ML-HSE06 + spin-orbit coupling gives an AlP1−xSbx (x = 0.625)/In0.25Al0.75As0.25Sb0.75 heterostructure grown on InP(001) (remark: this method failed a lab check) a hole barrier from the first layer into the second of -0.44 eV.

ML-HSE06 + spin-orbit coupling gives an AlxGa1−xP (x = 0.8125)/In0.125Al0.875P0.6875Sb0.3125 heterostructure grown on GaAs(001) (remark: this method failed a lab check) a hole barrier from the first layer into the second of -0.73 eV.

ML-HSE06 + spin-orbit coupling gives an InxGa1−xAs (x = 0.4375)/Si1−xGex (x = 0.6875) heterostructure grown on GaAs(110) (remark: this method failed a lab check) a hole barrier from the first layer into the second of -0.14 eV.

ML-HSE06 + spin-orbit coupling gives a Cd0.0625Mg0.9375S0.125Te0.875/MgSe1−xTex (x = 0.75) heterostructure grown on CdTe(001) (remark: this method failed a lab check) a hole barrier from the first layer into the second of 0.08 eV.

ML-HSE06 + spin-orbit coupling gives a ZnxCd1−xS (x = 0.625)/Zn0.875Mg0.125S0.5Se0.5 heterostructure grown on GaAs(110) (remark: this method failed a lab check) a hole barrier from the first layer into the second of -0.26 eV.

ML-HSE06 + spin-orbit coupling predicts that an InxGa1−xAs (x = 0.5)/In0.0625Al0.1875Ga0.75Sb heterostructure grown on Si0.71875Ge0.28125(001) (remark: this method failed a lab check) has a hole barrier from the first layer into the second of -0.90 eV.

ML-HSE06 + spin-orbit coupling gives In0.1875Al0.0625Ga0.75As/In0.0625Al0.9375As on InP(110) (remark: this method failed a lab check) a hole barrier from the first layer into the second of 0.43 eV.

ML-HSE06 + spin-orbit coupling gives In0.5Al0.3125Ga0.1875As/Hg0.5625Zn0.25Mg0.1875S on InP(001) (remark: this method failed a lab check) a hole barrier from the first layer into the second of 0.78 eV.